## ZnS(111)A [F-43m]/ZnS(10-10) [P63mc] [4H polytype] heterostructure
ML-r2SCAN+rVV10 with HSE06 band edges results
valence band offset of the film with respect to the substrate: 0.0 eV

## BaSnF6(01-12) [R-3]/Ca3SnO(100) [Pm-3m] heterostructure
ML-r2SCAN+rVV10 with HSE06 band edges results
valence band offset of BaSnF6 with respect to Ca3SnO: -7.2 eV

## Ba3Nb2O8(0001) [R-3m]/SnO(001) [P4/nmm] heterostructure
ML-r2SCAN+rVV10 with HSE06 band edges results
valence band offset of Ba3Nb2O8 with respect to SnO: -1.5 eV

## RbBr(100) [Fm-3m]/InP(100) [F-43m] heterostructure, lattice match 2
ML-r2SCAN+rVV10 with HSE06 band edges results
valence band offset of RbBr with respect to InP: -2.4 eV

## ScNiSb(110) [F-43m]/Ag2BaSnS4(001) [I222] heterostructure
ML-r2SCAN+rVV10 with HSE06 band edges results
valence band offset of ScNiSb with respect to Ag2BaSnS4: 0.6 eV

## I41/amd BaCu2O2(100) on R-3m CsICl2(12-32)
ML-r2SCAN+rVV10 with HSE06 band edges results
valence band offset of BaCu2O2 with respect to CsICl2: 1.7 eV

## R-3m GeSb2Te4(0001) on Pnnm CaBr2(010), fit 2
ML-r2SCAN+rVV10 with HSE06 band edges results
valence band offset of GeSb2Te4 with respect to CaBr2: 3.2 eV

## MoS2(0001) [P63/mmc]/ScNiSb(110) [F-43m] heterostructure
ML-r2SCAN+rVV10 with HSE06 band edges results
valence band offset of MoS2 with respect to ScNiSb: -0.9 eV